Please note that all values here are machine-learned estimates of the indicated method's results, not actual calculations or measurements. Some random noise has been added.

With exchange and correlation described by ML-predicted r²SCAN+rVV10, the relaxed interfacial work of separation for an overlayer of Au (001) on ScB2 (10-11) with 2.9 atoms of O per square nanometre at the buried interface (remark: this method has passed no lab check, and failed one on pairs that react) is 1.5 J/m2.
At the ML-predicted r2SCAN level, the segregation energy (final minus initial energy as the dopant leaves the semiconductor interior for the best interface site) for one B atom in an interstitial position in the interfacial region of Pb/Ge (100) (remark: an idealized interface) is -2.5 eV.
Density functional theory with ML-predicted HSE06 puts the binding energy (> 0 is attractive) for neutral defects for a complex of In substituting for Ge and a Mn interstitial in zinc-blende Si<sub>0.5</sub>Ge<sub>0.5</sub> (ordered alloy structure) at 0.9 eV.
Our ML-predicted HSE06 estimate of the full dissociation energy (cost of separating the cluster into a vacancy and individual dopants, all neutral) for a vacancy whose nearest neighbours include one As and one B in diamond-cubic Ge (Fd-3m) is 2.0 eV.
In this work, the defect-pair binding energy (all species neutral, positive for attraction) for one Na atom adsorbed on the sheet with an added Sc atom on top of the layer as its nearest neighbour in single-layer MoTe2 at the ML-predicted HSE06 level is 1.0 eV.
With exchange and correlation described by ML-predicted HSE06, the binding energy of the complex (neutral defects, > 0 is attractive) for Ti on Mo's site next to interstitial C in 2H-MoS2 (P63/mmc) is 0.8 eV.
Result for a single N interstitial at the Si (111) face beneath a layer of PtGa2 (fluorite type) (remark: an idealized interface), ML-predicted r2SCAN level, minimum segregation energy (interface minus semiconductor interior, at the most favourable site): -1.3 eV.
ML-predicted r2SCAN segregation energy (dopant energy at the best interface site minus that inside the semiconductor) for interstitial Ti sitting between the NiGa (CsCl type) film and the Si (111) surface (remark: an idealized interface): about -1.8 eV.
With exchange and correlation described by ML-predicted r²SCAN+rVV10, the relaxed interfacial work of separation for CuZn (110) on ZrN (001) with 1.3e15 atoms/cm² of S where the two meet (remark: this method has passed no lab check, and failed one on pairs that react) is about 1.4 J/m2.
For Ti at an interstitial site attached to the vacancy-centred Ge2V cluster in diamond cubic Si (Fd-3m), we find the ML-predicted HSE06 interstitial trapping energy (energy before capture minus energy after, neutral charge states throughout) to be about 2.9 eV.
Using ML-predicted r2SCAN, we find that the relaxed adhesion energy (work per area to split the interface, minimized over which surface keeps the impurity) for Ag (111)/VN (001) with 8.4e14 Cr atoms per square centimetre between film and substrate (remark: not checked against measurements) is 2.3 J/m2.
Applied to Fe on Cd's site next to interstitial Hf in zinc-blende CdTe (F-43m), ML-predicted HSE06 gives the binding energy for neutral pair from neutral constituents (positive = bound) as 2.1 eV.
ML-predicted HSE06 predicts the pairing energy (energy released on pairing) for neutral defects for a defect pair of Ta in an interstitial position and Sr on a lattice site in germanium to be about 2.2 eV.
Within ML-predicted r²SCAN+rVV10, the relaxed separation work for the Na (110)/BaO (001) junction incorporating a sheet density of 6.6e14 Cl atoms per cm² (remark: this method failed a lab check: a work of adhesion's change between two substrates) comes to 0.64 J/m2.
